Machine-learning estimates for possibly hypothetical materials.

SnMn2(PO4)2 (Ima2, orthorhombic); ML-HSE06 hybrid DFT; optical anisotropy Δn: 0.03
Gd4Mg4In2O13 (P63/mmc, hexagonal); ML-r2SCAN meta-GGA; optical anisotropy Δn: 0.02
Nd6Ge3S14 (P3, trigonal); ML-r2SCAN and r2SCAN+rVV10; optical anisotropy Δn: 0.02
BaPbOF4 (Pbcm, orthorhombic); ML-HSE06, of the electrons alone, at long wavelengths; optical anisotropy Δn: 0.08
Na4GeSb2Te (I-42m, tetragonal); ML-r2SCAN, of the electrons alone, at long wavelengths; optical anisotropy Δn: 0.31
CaAl2As2 (R-3m, rhombohedral); ML-r2SCAN meta-GGA; optical anisotropy Δn: 0.10
Sr5Ta4O15 (P-3m1, trigonal); ML-HSE06 hybrid DFT; optical anisotropy Δn: 0.09
Zn4TeAs3S4 (Pmn21); ML-HSE06 hybrid DFT; optical anisotropy Δn: 0.29
Hf2SiN4 (Imma); ML-HSE06 hybrid DFT; optical anisotropy Δn: 0.14
Ni3Fe4(SbO4)6 (P-1, triclinic); ML-r2SCAN+U and HSE06; optical anisotropy Δn: 0.08
Tl3BiSb2S6 (Cm, monoclinic); ML-HSE06 hybrid DFT; optical anisotropy Δn: 0.15
K2Ca3As4P2 (P-62m); ML-r2SCAN and r2SCAN+rVV10; optical anisotropy Δn: 0.75
K3BO3 (R-3c, rhombohedral); ML-r2SCAN meta-GGA; optical anisotropy Δn: 0.05
Li4P2O7 (P-1); ML-HSE06, of the electrons alone, at long wavelengths; optical anisotropy Δn: 0.02
Zn2TeSe (I-42d, tetragonal); ML-HSE06 hybrid DFT; optical anisotropy Δn: 0.01
Y3Ga5O12 (Ia-3d); ML-r2SCAN meta-GGA; optical anisotropy Δn: 0.00
SnMnFeF7 (P21/c); ML-HSE06 hybrid DFT; optical anisotropy Δn: 0.02
Y3Si3O10Br (P21/c, monoclinic); ML-HSE06 hybrid DFT; optical anisotropy Δn: 0.03
Ba4Ca3Tl2F20 (C2); ML-HSE06 hybrid DFT; optical anisotropy Δn: 0.01
Cs4KNaGa2F12 (R-3m, rhombohedral); ML-HSE06 hybrid DFT; optical anisotropy Δn: 0.00
BaSrMgP2 (Cmc21, orthorhombic); ML-r2SCAN and r2SCAN+rVV10; optical anisotropy Δn: 0.04
MgZrN2 (I213, cubic); ML-r2SCANh, of the electrons alone, at long wavelengths; optical anisotropy Δn: 0.02
SrZn(SO3)2 (P21/c, monoclinic); ML-HSE06 hybrid DFT; optical anisotropy Δn: 0.05
Ra4SbAsO (Fmm2, orthorhombic); ML-HSE06 hybrid DFT; optical anisotropy Δn: 0.07